A fitted model's guesses for materials that may not exist (not first-principles results):

[ML-DFT-r2SCAN] tetragonal Nb3Pd(001) surface (P4/mmm): work function Φ = 4.43 eV
[ML-DFT-r2SCAN] U2Ni4GeSi (P-3m1): E_form = -0.48 eV per atom
[ML-DFT-r2SCAN] triclinic CaGa2SnO6 (P-1) (remark: without LO-TO splitting): highest optical phonon frequency at Γ = 741 1/cm
[ML-DFT-HSE06] CrFe6Tc2O15 (Cmcm): optical dielectric constant = 6.55
[ML-DFT-r2SCAN] HfAl3Si (Cm), (011) surface: E_surf = 1.39 J/m²
[ML-r2SCAN+rVV10 with HSE06 band edges] titanium disilicide (021) [Cmcm] contact on orthorhombic indium phosphate (010) (remark: this method failed a lab check): n-SBH = 1.17 eV
[ML-DFT-r2SCAN] spinel MgSc2S4: shear modulus = 29.8 GPa
[ML-DFT-r2SCAN] triclinic BaAu2NbS4 (P1): plasma frequency = 1.50 eV
[ML-DFT-HSE06] monoclinic TlGaO2 (C2): estimated band gap Eg = 3.24 eV
[ML-DFT-r2SCAN] PtGe2 on AlSb(110): interface energy = 0.33 J/m²
[ML-DFT-HSE06] orthorhombic Hf3Zr3C2O8 (Imm2), O vacancy (VO) (remark: further charges may be stable): (+/0) thermodynamic transition level above the valence band edge = 1.61 eV
[ML-r2SCAN with HSE06's shift] amorphous Zn14Se11Te75 (remark: a learned potential made the glass; this method failed a lab check): estimated band gap energy by the Tauc method = 0.65 eV
[ML-DFT-r2SCAN] amorphous hafnium oxide covered by Ag3Ru (remark: a learned potential made the glass; this method failed a lab check): EWF = 4.12 eV
[ML-DFT-r2SCAN] triclinic Ta2OTe4Br10 (P-1): static dielectric constant ε0 = 10.8
[ML-r2SCAN+rVV10] monoclinic Cs2LiCl3 (C2/c): E_form = -2.24 eV per atom
[ML-DFT-r2SCAN] tetragonal RhFePd6(112) surface (P4/mmm): Ead of H using r²SCAN = -0.64 eV
[ML-DFT-r2SCAN] hexagonal LuCo6Ge6 (P6/mmm): E_form = -0.19 eV per atom
[ML-DFT-r2SCAN] amorphous Zr–Ni–B–P (35 at.% Zr, 26 at.% Ni, 11 at.% B and 28 at.% P) (remark: a learned potential made the glass): formation energy E_f = -0.83 eV per atom
[an ML model of a learned potential] amorphous Mg49Ti33Si18 oxide: density ρ = 3.39 g/cc
[ML-r2SCAN+rVV10 with HSE06 band edges] trigonal BaMg2As2(0001)/rhombohedral RbHoSe2(10-14) (remark: 4f levels left out): valence band offset (BaMg2As2 relative to RbHoSe2) = 0.91 eV
[ML-r2SCAN+rVV10 with HSE06 band edges] monoclinic Bi2Se3O10(100)/tetragonal CaGeN2(001): valence band offset (Bi2Se3O10 relative to CaGeN2) = -1.70 eV
[ML-DFT-r2SCAN] monoclinic LaPt2In2 (P2_1/m): plasma frequency = 3.88 eV
[ML-r2SCAN+rVV10] niobium disilicide (11−21) covered by cadmium(0001) (remark: this method failed a lab check): interface separation energy = 1.56 J/m²
[ML-DFT-r2SCAN] tetragonal Cd2LuInO (P4/mmm): plasma frequency = 4.26 eV